Neural-network predictions for materials that may not exist (not first-principles results):

ML-r²SCAN+rVV10 run on 1L-ZrSe2/Rh(110) finished: unrelaxed work of separation W_sep = 1.8 J/m^2
ML-r²SCAN+rVV10 run on 1L-MoS2/Ni(100) finished: unrelaxed work of separation W_sep = 1.8 J/m^2
ML-r²SCAN+rVV10 run on 1L-MoSSe (Se side down)/HfTe2 finished: unrelaxed work of separation W_sep = 0.3 J/m^2
ML-r²SCAN+rVV10 run on 1L-WSe2/Ti3C2Cl2 finished: unrelaxed work of separation W_sep = 0.3 J/m^2